compound	symmetry	system	theory	result
Ba2IrPt6	No. 164	-	ML-DFT (r2SCAN)	ε″ (interband, 1.25 eV) 32.1
RbHSeO4	No. 14	-	ML-DFT (r2SCAN)	RI 1.534
PrHfZn11Pt	C2/m	-	ML-DFT (r2SCAN)	ε″ (interband, 5 eV) 7.65
Ta2Cr	No. 62	-	ML-DFT (r2SCAN)	reflectance (λ = 450 nm) 55.6 %
Ba3Dy4O9	R32	-	ML-DFT (r2SCAN)	electronic polarizability α_e 31.9 Å³ per formula unit
Zr5Fe5CoRuPt2	No. 8	-	ML-DFT (r2SCAN)	plasmonic quality factor −ε_1/ε_2 at 633 nm 0.05
VP4O12	No. 4	-	ML-r²SCAN+U shifted to the HSE06 gap	birefringence (λ = 589 nm) 0.130
F3B	No. 82	-	ML-DFT (r2SCAN)	maximum phonon frequency 1329 1/cm
Dy3CuSiS7	No. 173	at a temperature of 300 K	ML-DFT (r2SCAN)	c-axis phonon thermal conductivity k_ph 2.43 W/m·K
Zr4NTe	No. 12	-	ML-DFT (r2SCAN)	unscreened Drude plasma energy 2.98 eV
Ca2BaAs2	No. 36	at a temperature of 300 K	ML-DFT (r2SCAN)	heat-capacity-weighted phonon–phonon linewidth in per cent of frequency 1.90
HfFe8	No. 139	-	ML-DFT (r2SCAN)	SOC-corrected cohesive energy 4.80 eV atom⁻¹
TiNbZn4	No. 12	-	ML-DFT (r2SCAN)	reflectance (λ = 633 nm) 50.9 %
Sc6SnGe2S3	P63/mcm	-	ML-DFT (r2SCAN)	volume-normalized absorption cross section of a small nanosphere in water (700–1350 nm) 6.74 μm²/μm³
CaTiV(PO4)3	No. 161	-	ML-r²SCAN+U shifted to the HSE06 gap	Abbe value 17.0
CaMg2Bi2 (0001) [P-3m1]/CuInS2 (101) [I-42d] interface	-	-	ML-r²SCAN+rVV10 with HSE06 band edges	conduction band lineup (CaMg2Bi2 measured from CuInS2) 0.62 eV